Machine-learning estimates (not first-principles results):

| crystal | functional | remark | formation energy [eV per atom] |
|---|---|---|---|
| amorphous Sb22As13Se65 | ML-r²SCAN+rVV10 | a learned potential made the glass | -0.09 |
| In32Ge17Te51 glass | ML-r²SCAN+rVV10 | a learned potential made the glass | -0.18 |
| amorphous Ti60Si27P13 oxide | ML-r²SCAN+rVV10 | a learned potential made the glass | -3.06 |
| 41.8In2O3·34HfO2·24.1ZrO2 glass | ML-r²SCAN+rVV10 | a learned potential made the glass | -2.63 |
| amorphous Fe41Ta31Mo28 oxide | ML-r²SCAN+rVV10 | a learned potential made the glass | -2.49 |
| amorphous In23Se77 | ML-r²SCAN+rVV10 | a learned potential made the glass | -0.27 |
| Si0.77Y0.23O1.616N0.18 glass | ML-r²SCAN+rVV10 | a learned potential made the glass | -2.95 |
| Si76N6H18 glass (at.%, density 2.093 g/cm³) | ML-r²SCAN+rVV10 | a learned potential made the glass | 0.13 |
| glassy Fe64Ni17P11C8 | ML-r2SCAN | a learned potential made the glass | 0.02 |
| amorphous Se33Ga29Sn28Ba10 oxide | ML-r²SCAN+rVV10 | a learned potential made the glass | -1.75 |
| 67.5SiO2·32.5P2O5 glass | ML-r²SCAN+rVV10 | a learned potential made the glass | -2.59 |
| 48.3In2O3·18.3Al2O3·33.3SnO2 glass | ML-r²SCAN+rVV10 | a learned potential made the glass | -2.08 |
| amorphous Zn52Po37Ga11 oxide | ML-r²SCAN+rVV10 | a learned potential made the glass | -1.35 |
| Zr56Ta11B5N28 glass | ML-r2SCAN | a learned potential made the glass | -0.87 |
| 69.8SiO2·11.8Al2O3·6.5B2O3·11.8BaO glass | ML-r²SCAN+rVV10 | a learned potential made the glass | -3.02 |
| amorphous Ag57Al43 oxynitride with 39% N | ML-r²SCAN+rVV10 | a learned potential made the glass | -1.32 |
| Si0.93Bi0.07O0.57N0.93 glass | ML-r²SCAN+rVV10 | a learned potential made the glass | -1.64 |
| (ZnO)0.784(SnO2)0.134(Ga2O3)0.031(WO3)0.052 glass | ML-r²SCAN+rVV10 | a learned potential made the glass | -1.69 |
| amorphous Si95La5 oxynitride with 42% N | ML-r²SCAN+rVV10 | a learned potential made the glass | -2.11 |
| 35.1B2O3·64.9SiO2 glass | ML-r²SCAN+rVV10 | a learned potential made the glass | -2.75 |
| hafnium silicon lanthanum oxynitride glass (Si/(Hf+Si+La) = 0.38, La/(Hf+Si+La) = 0.11, N/(N+O) = 0.17) | ML-r²SCAN+rVV10 | a learned potential made the glass | -3.08 |
| amorphous Sr41Al33La16Fe10 oxide | ML-r²SCAN+rVV10 | a learned potential made the glass | -3.21 |
| glassy Ta51Ni39Si10 | ML-r2SCAN | a learned potential made the glass | -0.17 |
| glassy Ca74Zr13Zn13 | ML-r2SCAN | a learned potential made the glass | 0.09 |